Machine-learning estimates for known or invented materials (not calculations).

ThN(100)/Zn2SnO4(001) [spinel (100)]; ML-r2SCAN+rVV10 (remark: this method failed a lab check); work of separation 3.21 J/m²
GaPtSm(010) surface [Pnma]; ML-DFT (PBEsol); surface energy 1.44 J/m2
Al(100)/LaCuO2(01-12), coincidence cell 2; ML-r2SCAN+rVV10 (remark: this method failed a lab check); work of separation 1.13 J/m²
Nb18Sn5CuO36 [P1]; ML-r2SCAN+U; shear modulus 43.3 GPa